However they are worded, all statements below give machine-learned estimates of the named method's results, not calculations or measurements. Some random noise has been added.

Here the neutral-state binding energy for HfSiO4 with the S_i defect sitting right next to Mo at a site normally held by Si is given by ML-predicted HSE06 as about 2.29 eV.
According to ML-predicted r2SCAN+rVV10, the interfacial work of separation for Pt(001) on ZrO2(001) (tetragonal zirconia structure) with Ti at 3.1 atoms per nm² between them (remark: this method failed a lab check: a work of adhesion's change between two substrates) equals 1.8 J/m2.
ML-predicted r2SCAN dopant segregation energy for a single Na interstitial where Li meets Ge(001) (remark: an idealized interface): -0.7 eV.
For the TiN(001)/ZrO2(100) (polar orthorhombic hafnia structure) interface with Cl impurities at 3.1e14 cm⁻² (remark: this method failed a lab check: a work of adhesion's change between two substrates), the ML-predicted r2SCAN+rVV10 relaxed film-substrate work of separation is 0.6 J/m².
ML-predicted r2SCAN predicts the interfacial segregation energy (energy at the preferred interface site, taking the semiconductor interior as zero) for LaSn3 (relaxed from COD 5910073) on Si(001) with interstitial Fe at the interface (remark: an idealized interface) to be -1.84 eV.
When the Ag(001)-on-delafossite-type PtCoO2(01-12) interface carrying 1.10 ML of Mn (remark: not checked against measurements) is treated with ML-predicted r2SCAN, the separation energy per unit area (after relaxation, impurity kept on the side that minimizes the energy) is about 2.54 J/m2.
In ML-predicted r2SCAN, the segregation energy associated with the Cr interstitial placed at the YSb-on-Si(001) interface (remark: an idealized interface) is -1.3 eV.
ML-predicted HSE06 predicts the neutral complex binding energy for a single Be atom replacing Si immediately neighbouring the V_Ge defect in SiGe, ordered as zinc blende (the real alloy is random) to be 0.5 eV.
For the nearest-neighbour pair of the vanadium-on-Mo substitution and Te on the Se sublattice in monolayer MoSe2, the ML-predicted HSE06 binding energy (energy released when two neutral defects form a neutral pair) is 0.6 eV.
The ML-predicted HSE06 number for the pair dissociation energy (energy needed to split the neutral pair into isolated neutral defects) of Pd at an interstitial site trapped at an empty O lattice site in SrTiO3 (I4/mcm) is 2.5 eV.
As for a substitutional Cu atom and S on a host lattice site in adjacent positions in the Si lattice, the pair binding energy (energy of the isolated neutral defects minus that of the neutral pair) with ML-predicted HSE06 comes out at 2.5 eV.
The entry for an interstitial Zr atom added to a vacancy whose nearest neighbours include two Bi in Ge records the ML-predicted HSE06 interstitial trapping energy (energy before capture minus energy after, neutral charge states throughout) as about 1.9 eV.
As for In2O3(11-20) (corundum structure) covered first with O at a dose of 4.4e14 cm^-2 and then with Co(0001) (remark: this method failed a lab check: a work of adhesion's change between two substrates), the separation energy per unit area (after relaxation, impurity kept on the side that minimizes the energy) with ML-predicted r2SCAN+rVV10 comes out at about 1.3 J/m2.
For the nearest-neighbour pair of one Be atom in place of a host Ga atom and an extra Zn atom between lattice sites in InGaZnO4 (P2/m), the ML-predicted HSE06 defect binding energy (pair and separate parts all uncharged, positive means bound) is 3.24 eV.
